Estimates for ideal, clean interfaces

estimated r²SCAN+rVV10 predicts that Fm-3m SrS(100) on Pnma SrHfO3(010) has a work of separation W_sep of 1.84 J m⁻².
estimated r²SCAN+rVV10 predicts that CoAl(110) on top of GeO2(101) (rutile type) (remark: this method failed a lab check: a work of adhesion's change between two substrates) has a work of separation W_sep of 2.29 J m⁻².
estimated r²SCAN+rVV10 predicts that P6/mmm FeSn(0001) on P63/mmc Mg(10-10) has a work of separation W_sep of 2.11 J m⁻².
estimated r²SCAN+rVV10 gives orthorhombic PtSi(011) on a cubic V3Si(111) substrate a work of separation W_sep of 4.37 J m⁻².
estimated r²SCAN+rVV10 predicts that orthorhombic Bi2SiO5(100) on a cubic PrN(100) substrate has a work of separation W_sep of 1.73 J m⁻².
estimated r²SCAN+rVV10 gives I4/mmm Gd2BiO2(001) on R-3m BaTiF6(11-20) (remark: this method failed a lab check: work of separation) a work of separation W_sep of 2.07 J m⁻².
estimated r²SCAN+rVV10 gives P4/mmm FeNi(101) on P213 CoSi(100) a work of separation W_sep of 4.12 J m⁻².
estimated r²SCAN+rVV10 predicts that hexagonal YB2(10-10) on an orthorhombic NiB(010) substrate has a work of separation W_sep of 3.9 J m⁻².
estimated r²SCAN+rVV10 gives cubic LaNi2(110) on a cubic NdZn(110) substrate a work of separation W_sep of 2.54 J m⁻².
estimated r²SCAN+rVV10 predicts that hexagonal BaAg5(0001) on a cubic Ba2MgWO6(111) substrate (remark: this method failed a lab check: work of separation) has a work of separation W_sep of 1.58 J m⁻².
estimated r²SCAN+rVV10 gives Ca(001) on HfC(001) (rock salt structure) (remark: this method has passed no lab check, and failed one on pairs that react) a work of separation W_sep of 1.58 J m⁻².
estimated r²SCAN+rVV10 gives Fm-3m PaAs(100) on Cmcm LaRh(010) a work of separation W_sep of 2.03 J m⁻².